Compound, Space group, Case, Theory, Remark, Result
rhenium molybdenum chloride ReMo2Cl12, P-31m, -, ML-r2SCAN+U+rVV10, -, electron effective mass m* 10.4 mₑ
RbScP2S6, P-31c, -, "an ML model of a calculation of effective masses (r2SCAN on HSE06's structure, without spin-orbit coupling)", -, direction-averaged hole mass 2.74 mₑ
GaAgGeTeS3, I-4, carriers: holes, "ML-HSE06 with spin-orbit coupling where it matters, averaged at 300 K, over all directions", -, average effective mass of holes with the HSE06 hybrid functional 0.98 mₑ
R-3c LaAlO3(01-12) on P43212 Cu2S(100), -, -, ML-r2SCAN+rVV10 with HSE06 band edges, -, barrier height for holes going from the film to the substrate -1.64 eV
RhZnGe, P4/nmm, -, "ML-r2SCAN, quasi-harmonic to first order", -, direction-averaged linear expansion coefficient αL(300 K) computed with the r2SCAN functional 14.0 ppm/°C
calcium palladium nitride CaPd3N, Pm-3m, "neutral N vacancy defect (VN), nitrogen chemical potential at its upper limit", ML-r2SCAN meta-GGA, -, defect formation enthalpy ΔHf -0.02 eV
calcium vanadium oxide Ca4V2O9, P2_1/c, -, ML-HSE06 hybrid DFT, -, ion-clamped dielectric constant 3.38
"tetragonal MoSi2(110) on orthorhombic AlGaN2(110) [wurtzite (10-10)], lattice match 2", -, -, ML-r2SCAN+rVV10 with HSE06 band edges, this method failed a lab check, electron injection barrier 1.72 eV
C14H11BrO, P-1, -, ML-r2SCAN+rVV10, -, predicted energy band gap 2.81 eV
Be4SiC3, P-4m2, "Vac(C) migration, path: the easiest", ML-r2SCAN on a learned potential's paths, -, activation barrier for hopping 3.18 eV
CuB4O7, Cmcm, -, ML-r2SCAN+U, -, effective mass of a hole (m*h) 6.0 mₑ
Sn2GeTeSe2, R3, -, ML-r2SCAN meta-GGA, -, electronic dielectric permittivity εel (r2SCAN meta-GGA) 21.8
intermetallic Ni5CuGa2, Pbam, -, ML-r2SCAN meta-GGA, -, plasma frequency ωp 3.46 eV
titanium copper platinum oxide Ti2Cu8PtO13, P4_2/m, -, ML-r2SCAN+U, -, ΔHf -1.36 eV per atom
La3AsTe3(41-50), R3c, -, ML-r2SCAN meta-GGA, -, E_surf 0.67 J/m^2
intermetallic LuPd5Al2(10-11), R-3m, -, ML-RPBE, -, *CO adsorption energy ΔE from RPBE -1.02 eV
intermetallic Hf11ScNi21Ir9, P4/mmm, -, ML-r2SCAN meta-GGA, -, ΔHf -0.63 eV per atom
Na4H2O, Pbam, "(100) surface, from the bulk band edges", ML-r2SCAN meta-GGA, -, E_vac − E_VBM 3.58 eV
In6SeF5, C2/m, -, ML-r2SCAN meta-GGA, -, predicted energy band gap 0.00 eV
BaHo4Si5O17(110), P2_1/m, -, ML-r2SCAN meta-GGA, -, E_surf 1.22 J/m^2
KV12FeAg2B4O28, P-3, -, ML-r2SCAN+U, -, bulk modulus B 159 GPa
intermetallic Y4CuAl(112), I422, -, ML-r2SCAN meta-GGA, -, E_surf 1.12 J/m^2
intermetallic Li2InBi(331), Fm-3m, -, ML-r2SCAN+rVV10, -, electron work function 3.67 eV
pyrochlore Sm2Sn2O7, -, -, ML-r2SCAN meta-GGA, -, ΔHf -2.83 eV per atom
"film of hexagonal ZnS(10-10) [4H polytype] on W3Ge(111) [Pm-3n], lattice match 2", -, -, ML-r2SCAN+rVV10, this method failed a lab check, work of separation (WoS) 2.40 J/m^2
intermetallic Sr2Ag2In3, C2/m, -, ML-r2SCAN meta-GGA, -, plasma frequency ωp 4.28 eV
francium hafnium sulfide FrHfS2, C2/c, -, ML-r2SCAN+rVV10, -, effective mass of a hole (m*h) 1.44 mₑ
Fm-3m Ag(111) on P3221 CaIr2P2(0001), -, -, ML-r2SCAN+rVV10 with HSE06 band edges, this method failed a lab check, electron injection barrier 0.46 eV
monolayer SnO in contact with Rh(111), -, -, ML-r2SCAN+rVV10 with HSE06 band edges, this method failed a lab check, electron injection barrier 1.81 eV
V, Im-3m, dilute-limit Te incorporation, ML-r2SCAN meta-GGA, -, E_sol relative to the pure solute element -0.45 eV
nickel iridium chloride NiIrCl5, C2/m, -, ML-r2SCAN+U+rVV10, -, effective mass of a hole (m*h) 2.66 mₑ
yttrium palladium oxide YPdO2, R-3m, "Pd-on-Y antisite (PdY), at the chemical potential limit most favorable to the defect", ML-r2SCAN with HSE06 band edges, further charges may be stable, formation energy (EF = Eg/2) 1.34 eV